{"compound": "CoF₃ (cobalt trifluoride)", "space_group": "R-3c", "system": "at T = 300 K", "method": "ML-DFT-r2SCAN", "lattice thermal conductivity [W/(m K)]": 14}
{"compound": "BaCoF5", "space_group": "P212121", "system": "at 300 K", "method": "ML-r²SCAN+U", "lattice thermal conductivity [W/(m K)]": 1.2}